Surrogate-model predictions

tetragonal CoPt(001)/tetragonal In(110)
functional: surrogate r²SCAN+rVV10
work of separation (WoS): 2.9 J m⁻²

trigonal SrZn₂P₂(0001)/cubic BeS(111)A
functional: surrogate r²SCAN+rVV10
work of separation (WoS): 0.6 J m⁻²

cubic Ir(111)/tetragonal TaTe₄(100)
functional: surrogate r²SCAN+rVV10
work of separation (WoS): 1.5 J m⁻²

hexagonal BeO(10-10)/rhombohedral RbHoS₂(11-20)
functional: surrogate r²SCAN+rVV10
work of separation (WoS): 0.6 J m⁻²

W(100) [Im-3m]/hexagonal TaSi₂(0001)
functional: surrogate r²SCAN+rVV10
work of separation (WoS): 5.2 J m⁻²

cubic Na(100)/monoclinic Nb₂Se(001)
functional: surrogate r²SCAN+rVV10
work of separation (WoS): 0.6 J m⁻²

Pm-3m Ti3AlN(110) on P-6m2 MoP(10-10)
functional: surrogate r²SCAN+rVV10
work of separation (WoS): 4.1 J m⁻²

tetragonal Zr₅Te₄(100)/cubic Au(111)
functional: surrogate r²SCAN+rVV10
work of separation (WoS): 1.4 J m⁻²

trigonal SrZn₂P₂(10-11)/orthorhombic AgCuS(001)
functional: surrogate r²SCAN+rVV10
work of separation (WoS): 0.9 J m⁻²

monoclinic Ga₂O₃(100)/tetragonal Na₄OI₂(001)
functional: surrogate r²SCAN+rVV10
work of separation (WoS): 0.3 J m⁻²

hexagonal SrIn₂P₂(0001)/orthorhombic Ag₂O₃(110)
functional: surrogate r²SCAN+rVV10
work of separation (WoS): 3.3 J m⁻²

orthorhombic Cu₃Al(021)/tetragonal TiAlN₂(110) [rock salt (100)]
functional: surrogate r²SCAN+rVV10
work of separation (WoS): 1.6 J m⁻²

orthorhombic Nb₂B₃(010)/tetragonal FeNi(001)
functional: surrogate r²SCAN+rVV10
work of separation (WoS): 4.1 J m⁻²

Rh(111) in contact with MgCO₃(10−14)
functional: surrogate r²SCAN+rVV10
remark: this method failed a lab check: a work of adhesion's change between two substrates
interfacial cleavage energy: 0.6 J m⁻²

monoclinic TaTe₂(20-1)/orthorhombic CrB₄(001)
functional: surrogate r²SCAN+rVV10
work of separation (WoS): 1.1 J m⁻²

Ti(0001) in contact with B-terminated ScB₂(11−21)
functional: surrogate r²SCAN+rVV10
remark: this method has passed no lab check, and failed one on pairs that react
interfacial cleavage energy: 5.3 J m⁻²

trigonal GeO₂(10-10)/trigonal GaPO₄(10-10)
functional: surrogate r²SCAN+rVV10
work of separation (WoS): 2 J m⁻²

tetragonal HfH₂(101)/tetragonal TiH₂(101)
functional: surrogate r²SCAN+rVV10
work of separation (WoS): 2.6 J m⁻²

Cr(110) in contact with InTaO₄(010)
functional: surrogate r²SCAN+rVV10
remark: this method failed a lab check: a work of adhesion's change between two substrates
interfacial cleavage energy: 2.4 J m⁻²

cubic Pd(111)/cubic Al(110)
functional: surrogate r²SCAN+rVV10
work of separation (WoS): 4.2 J m⁻²

R-3c NdAlO3(0001) on Pbcm PbO(100)
functional: surrogate r²SCAN+rVV10
work of separation (WoS): 0.5 J m⁻²

cubic Cu(111)/trigonal TiS₂(0001)
functional: surrogate r²SCAN+rVV10
remark: this method failed a lab check: work of separation
work of separation (WoS): 1.6 J m⁻²

CuZn(110) in contact with ZnAl₂O₄(001)
functional: surrogate r²SCAN+rVV10
remark: this method failed a lab check: a work of adhesion's change between two substrates
interfacial cleavage energy: 0.9 J m⁻²

tetragonal In(001)/tetragonal Dy₂O₂Te(101)
functional: surrogate r²SCAN+rVV10
remark: this method failed a lab check: work of separation
work of separation (WoS): 0.8 J m⁻²